# Values estimated by a neural network for real and hypothetical materials (not calculations)

Compound & Symmetry & Method & Im ε$_{inter}$ at ħω = 3 eV \\
\hline
TaW$_{6}$Sb & Pm$\bar{3}$, #200 & ML-DFT (r2SCAN) & 23.8 \\
Sn$_{2}$Se & C2/m, #12 & ML-DFT (r2SCAN) & 17.8 \\
HfZrSiPd$_{2}$ & Pca2$_{1}$, #29 & ML-DFT (r2SCAN) & 14.2 \\
Pr$_{3}$Si$_{2}$B$_{15}$ & Pmma, #51 & ML-DFT (r2SCAN) & 8.2 \\
Y$_{8}$RuIn$_{2}$ & C2/m, #12 & ML-DFT (r2SCAN) & 12.1 \\
RuCo$_{4}$PdGa$_{2}$ & P4/mmm, #123 & ML-DFT (r2SCAN) & 13.7 \\
BaTa12Cu6Sn6W9 & Immm & ML-DFT (r2SCAN) & 17.5 \\
Re$_{5}$Ge & Cmmm, #65 & ML-DFT (r2SCAN) & 26.6 \\
NaK & Cmcm & ML-DFT (r2SCAN) & 0.487 \\
Zr$_{4}$MgBiN$_{2}$ & P$\bar{6}$m2, #187 & ML-DFT (r2SCAN) & 11.8 \\
Zn$_{2}$IrAl$_{3}$ & P6$_{3}$/mmc, #194 & ML-DFT (r2SCAN) & 20.2 \\
HfMo3O6 & C2/m & ML-DFT (r2SCAN) & 5.72 \\
F$_{2}$Au$_{3}$SnNi$_{4}$ & P$\bar{4}$m2, #115 & ML-DFT (r2SCAN) & 9.5 \\
La$_{3}$Sc$_{4}$Ge$_{10}$Ir$_{4}$ & C2/m, #12 & ML-DFT (r2SCAN) & 15.7 \\
Zr6Cu7Zn16 & Fm-3m & ML-DFT (r2SCAN) & 11.4 \\
V$_{5}$Ir$_{4}$Au & P4/mmm, #123 & ML-DFT (r2SCAN) & 25.4 \\